Estimated by a model fitted to DFT

We ran estimated r2SCAN+rVV10 on PdHg(111) (P4/mmm) covered by V2C(110) (Pbcn) and found that its interfacial work of separation is 3.9 J/m2. We ran estimated r2SCAN+rVV10 on P-4m2 CdZnTe2(100) [zincblende (110)] on R3m MoS2(0001) and found that its interfacial work of separation is 0.2 J/m2. When Mo(110) deposited on MoSi2(001) (molybdenum disilicide structure) is calculated with estimated r2SCAN+rVV10 (remark: this method has passed no lab check, and failed one on pairs that react), the interfacial work of separation is 4.7 J/m2. We ran estimated r2SCAN+rVV10 on BaAu2P4(001) (Fddd) covered by TbMg(110) (Pm-3m) (remark: this method failed a lab check: work of separation) and found that its interfacial work of separation is 2.4 J/m2. We ran estimated r2SCAN+rVV10 on PaAs2(001) (P4/nmm) covered by Sn(101) (I4_1/amd) and found that its interfacial work of separation is 1 J/m2. We ran estimated r2SCAN+rVV10 on Ni3Se2(10-11) (R32) covered by NdSb(100) (Fm-3m) and found that its interfacial work of separation is 1.2 J/m2. We ran estimated r2SCAN+rVV10 on Al3Sc(111) on NbC(110) (rock salt structure) (remark: this method has passed no lab check, and failed one on pairs that react) and found that its interfacial work of separation is 3.4 J/m2. We ran estimated r2SCAN+rVV10 on Ge2ON2(100) (Cmc2_1) covered by Au(100) (Fm-3m) (remark: this method failed a lab check: work of separation) and found that its interfacial work of separation is 1.9 J/m2.